ML-r2SCAN+rVV10 gives Nb3AlVGe3S16 (space group P-3m1) an unscreened plasma frequency of 0.9 eV. ML-r2SCAN meta-GGA gives YNi4Al4 intermetallic (space group I4/m) an unscreened plasma frequency of 3.9 eV.